Surrogate-model predictions

## CsCl-type ThTe(110)/tetragonal Th2N2Te(103) stack
surrogate r2SCAN+rVV10 results
remark: this method failed a lab check: work of separation
interface separation energy: 1.07 J/m2

## hexagonal MoC(11-20)/tetragonal PbClF(001) stack
surrogate r2SCAN+rVV10 results
remark: this method failed a lab check: work of separation
interface separation energy: 0.72 J/m2

## fcc Cu(110)/CsCl-type NdZn(110) stack
surrogate r2SCAN+rVV10 results
interface separation energy: 2.8 J/m2

## hexagonal Hf(0001)/anti-ThCr2Si2-type La2BiO2(103) stack
surrogate r2SCAN+rVV10 results
interface separation energy: 2.3 J/m2

## orthorhombic Mo2C(010)/tetragonal KrF2(101) stack
surrogate r2SCAN+rVV10 results
remark: this method failed a lab check: work of separation
interface separation energy: 5.24 J/m2

## hexagonal Pm(0001)/tetragonal HfO2(001) stack
surrogate r2SCAN+rVV10 results
remark: this method failed a lab check: work of separation
interface separation energy: 1.68 J/m2

## cubic TaN(100)/cubic RhSi(110) stack
surrogate r2SCAN+rVV10 results
interface separation energy: 2.55 J/m2

## Pnma TcP3(100) on I41/a BaAu2O4(100)
surrogate r2SCAN+rVV10 results
interface separation energy: 3.17 J/m2

## fcc Co(111)/trigonal SrMg2Sb2(0001) stack
surrogate r2SCAN+rVV10 results
remark: this method failed a lab check: work of separation
interface separation energy: 1.58 J/m2

## P63/mmc Tc(0001) on Pm-3n Mo3Si(111)
surrogate r2SCAN+rVV10 results
interface separation energy: 5.41 J/m2

## Fm-3m Rh(111) on Fd-3m YRh2(110)
surrogate r2SCAN+rVV10 results
interface separation energy: 4.04 J/m2

## trigonal La2O3(0001)/trigonal Pr2O3(0001) stack
surrogate r2SCAN+rVV10 results
interface separation energy: 2.19 J/m2

## hexagonal Nb2AlC(0001)/L10 NbIr(110) stack
surrogate r2SCAN+rVV10 results
interface separation energy: 5.38 J/m2

## P63/mmc Os(0001) on Pm-3m ScPt3(111)
surrogate r2SCAN+rVV10 results
interface separation energy: 5.24 J/m2

## cubic Ba3SnO(111)/antifluorite Na2O(111) stack
surrogate r2SCAN+rVV10 results
remark: this method failed a lab check: work of separation
interface separation energy: 0.71 J/m2

## Pm-3m Ni3Ge(111) on Im-3m Na(111)
surrogate r2SCAN+rVV10 results
interface separation energy: 1.42 J/m2

## Pu2C3-type Y2C3(100)/cubic TbHg(100) stack
surrogate r2SCAN+rVV10 results
interface separation energy: 2.84 J/m2

## C15 YRh2(110)/α-V3S(110) stack
surrogate r2SCAN+rVV10 results
interface separation energy: 3.52 J/m2

## kagome CoSn(10-10)/orthorhombic CsPbBr3(010) stack
surrogate r2SCAN+rVV10 results
remark: this method failed a lab check: work of separation
interface separation energy: 0.85 J/m2

## cubic Co2MnGa(110)/orthorhombic Ir2Si(100) stack
surrogate r2SCAN+rVV10 results
interface separation energy: 4.11 J/m2

## Fd-3m LuRh2(111) on P63/mmc K3Bi(0001)
surrogate r2SCAN+rVV10 results
remark: this method failed a lab check: work of separation
interface separation energy: 1.14 J/m2

## orthorhombic Zn2SnO4(001) [spinel (100)]/cubic CdS(110) stack
surrogate r2SCAN+rVV10 results
interface separation energy: 1.17 J/m2

## hexagonal Cd(0001)/orthorhombic PtGe(001) stack
surrogate r2SCAN+rVV10 results
interface separation energy: 1.47 J/m2

## Pm-3m CoAl(110) on Fm-3m Ag(110)
surrogate r2SCAN+rVV10 results
interface separation energy: 2.51 J/m2